Surrogate-model predictions

bcc Na(110)/cubic CrN(100) junction by ML-r²SCAN+rVV10 (remark: this method failed a lab check: work of separation) -> work per unit area to separate the interface into two free surfaces 0.93 J/m2
cubic V3Sb(111)/cubic HfRu(111) junction by ML-r²SCAN+rVV10 -> work per unit area to separate the interface into two free surfaces 4.61 J/m2
Fd-3m Pd13Te3(111) on I4/mmm MoSi2(110) by ML-r²SCAN+rVV10 -> work per unit area to separate the interface into two free surfaces 3.5 J/m2
R-3 ZnPdF6(0001) on R-3 NiTiO3(0001) by ML-r²SCAN+rVV10 -> work per unit area to separate the interface into two free surfaces 2.25 J/m2
Fm-3m Cu(111) on F-43m LiAlSi(110) by ML-r²SCAN+rVV10 (remark: this method failed a lab check: work of separation) -> work per unit area to separate the interface into two free surfaces 2.31 J/m2
orthorhombic Co2Si(001)/CsCl-type HoHg(100) junction by ML-r²SCAN+rVV10 -> work per unit area to separate the interface into two free surfaces 3.62 J/m2
trigonal SrMg2N2(0001)/rhombohedral InSe(0001) junction by ML-r²SCAN+rVV10 -> work per unit area to separate the interface into two free surfaces 0.44 J/m2
monoclinic NbSb2(20-1)/tetragonal NbPd3(112) junction by ML-r²SCAN+rVV10 -> work per unit area to separate the interface into two free surfaces 2.64 J/m2
hexagonal ZrB2(10-11)/monoclinic NbSb2(10-1) junction by ML-r²SCAN+rVV10 -> work per unit area to separate the interface into two free surfaces 1.82 J/m2
Ba(110)/LiYF4(112) interface by ML-r²SCAN+rVV10 (remark: this method failed a lab check: a work of adhesion's change between two substrates) -> reversible work per unit area to separate the interface into two free surfaces 0.48 J/m2
cubic SrPd2(111)/hexagonal SrAg5(11-21) junction by ML-r²SCAN+rVV10 -> work per unit area to separate the interface into two free surfaces 1.84 J/m2
fluorite-type PrH2(110)/tetragonal MnF2(110) junction by ML-r²SCAN+rVV10 (remark: this method failed a lab check: work of separation) -> work per unit area to separate the interface into two free surfaces 1.42 J/m2